{"compound": "monoclinic Y2Rh2Fe", "space_group": "C2/c", "method": "ML-r2SCAN meta-GGA", "solar absorptance αs (opaque) [%]": 43.2}
{"compound": "rhombohedral Y2SnSe", "space_group": "R-3m", "method": "ML-r2SCAN meta-GGA", "solar absorptance αs (opaque) [%]": 56.8}
{"compound": "tetragonal Nb2V2SiGeC2", "space_group": "P4/mmm", "method": "ML-r2SCAN meta-GGA", "solar absorptance αs (opaque) [%]": 41.1}
{"compound": "DyGaSn", "space_group": "Cmcm", "method": "ML-r2SCAN meta-GGA", "solar absorptance αs (opaque) [%]": 37.4}
{"compound": "orthorhombic La2In5Ga", "space_group": "Cmmm", "method": "ML-r2SCAN meta-GGA", "solar absorptance αs (opaque) [%]": 28.8}
{"compound": "tetragonal MnPt3Zn4", "space_group": "I4/mmm", "method": "ML-r2SCAN meta-GGA", "solar absorptance αs (opaque) [%]": 36.0}
{"compound": "tetragonal LaNiPdSnP", "space_group": "P4/nmm", "method": "ML-r2SCAN meta-GGA", "solar absorptance αs (opaque) [%]": 47.3}
{"compound": "tetragonal TaCo2GaC", "space_group": "P4/mmm", "method": "ML-r2SCAN meta-GGA", "solar absorptance αs (opaque) [%]": 49.1}